Machine-learning estimates, not calculations

formula; space group; system; theory; migration barrier [eV]
GaSb; F-43m; Si migration by the interstitial mechanism, zinc-blende, charge +2; ML-predicted r²SCAN; 0.91
InP; -; Zr(i) migration, charge state +2; ML-r²SCAN; 1.49
tetragonal ZrO2; P4_2/nmc, no. 137; W(i) migration, charge state +1; ML-predicted r²SCAN; 1.98
polar orthorhombic HfO2; Pca2_1, no. 29; Cr(i) migration, charge state +1; ML-r²SCAN; 2.34
bixbyite Sc2O3; Ia-3, no. 206; vacancy-assisted diffusion of substitutional La on Sc sites, charge state -3; ML-r²SCAN; 2.87
bulk 2H-MoS2; P6_3/mmc, no. 194; Cl(i) migration, charge state -1; ML-estimated HSE06; 0.96
GaN; -; vacancy-assisted diffusion of substitutional Cd on Ga sites, charge state -4; ML-estimated r²SCAN; 2.22
Si; -; vacancy-assisted diffusion of substitutional Sb on Si sites, charge state -2; surrogate HSE06; 1.34
Ga2O3; C2/m; As migration by the vacancy mechanism, β-phase, on O's site, paired with a vacancy of O, charge -1; ML-estimated r²SCAN; 3.68
4H-SiC; P6_3mc, no. 186; N(i) migration, charge state +2; estimated r²SCAN; 2.17
ZnTe; F-43m; Mn migration by the interstitial mechanism, zinc-blende, charge +1; ML-estimated HSE06; 0.5
bixbyite In2O3; Ia-3, no. 206; Si(i) migration, charge state +2; ML-r²SCAN; 1.6
MgO; -; Co(i) migration, charge state +2; ML-estimated r²SCAN; 0.48
GaAs; -; S(i) migration, charge state +2; ML-predicted r²SCAN; 1.12
Pt; Fm-3m; H migration by the vacancy mechanism, fcc, on Pt's site, paired with a vacancy of Pt; estimated r²SCAN; 0.59
GaP; -; vacancy-assisted diffusion of substitutional Sr on Ga sites, charge state -4; surrogate r²SCAN; 2.41